ML-r2SCAN with hybrid band edges gives amorphous B0.5Ti0.5O1.07N0.46 on Si3Ge (remark: a learned potential made the glass; this method failed a lab check) a conduction band offset (B$_{0.5}$Ti$_{0.5}$O$_{1.07}$N$_{0.46}$ relative to Si$_3$Ge) of 0.70 eV.

ML-r2SCAN+rVV10 predicts that amorphous Si88Al12 oxynitride with 23% N (remark: a learned potential made the glass) has an E of 110 GPa.